To the reader: each result here is what a machine-learned model estimates the named functional would give, not a calculation or measurement. Some random noise has been added.

In the case of interstitial Hf next to interstitial Pt in diamond-cubic Ge (Fd-3m), the E_bind for neutral pair from neutral constituents (energy cost of separating the pair) from ML-estimated HSE06 is 1.4 eV.
Result for a pair made of Ti on a lattice site and Zn on a lattice site (Ti_{Ge}–Zn_{Ge}) in diamond-cubic germanium, ML-estimated HSE06 level, association energy for neutral pair from neutral constituents (energy cost of separating the pair): about 0.4 eV.
The ML-estimated HSE06 number for the E$_{bind}$ (neutral pair from neutral constituents, positive means attraction) of the Te–Zr complex (Te$_{Ge}$–Zr$_{i}$) in diamond-cubic germanium (Fd$\bar{3}$m) is 1.1 eV.
Entry for Al on Ge's site next to Sr on Ge's site in diamond-cubic Ge (Fd-3m): ML-estimated HSE06 E_b (neutral pair from neutral constituents, energy released on pairing) = 1.0 eV.
In the ML-estimated HSE06 description of the Au-Zr pair (Au_Ge–Zr_i) in Ge, the association energy for neutral defects (positive if bound) is 1.9 eV.
The predicted interstitial trapping energy for the Cr_i defect attached to the vacancy-dopant cluster Zn3V in diamond cubic silicon (Fd-3m) (remark: all defects neutral), using ML-estimated HSE06, is about 1.9 eV.
